Estimates, from a fitted model

ML-estimated Youngs modulus [GPa]
La$_{2.2}$V$_{0.8}$ is 39.9
Ti2AlSi [P63/mmc] is 196
Ba$_{0.92}$Ni$_4$Sb$_6$Sn$_6$ is 113
Ti$_{0.75}$Nb$_{0.25}$Si$_{0.964}$ is 280